ML estimates for real and hypothetical materials (not calculations).

Task: estimate the ML-DFT-r2SCAN result for CaLa4ZrCo3Ni3 in I-4m2, tetragonal.
Answer: plasma frequency 2.09 eV

Q: What does ML-RPBE give for the (130) surface plane of BaLaAu3 in Cmcm, orthorhombic?
A: The adsorption energy of N by RPBE is -0.36 eV.